Surrogate-model predictions

| Compound | System | Method | Binding energy (positive if they attract) (between neutral defects) [eV] |
|---|---|---|---|
| monoclinic HfO2 | Ca on Hf's site next to Ca on Hf's site | surrogate HSE06 | 0.58 |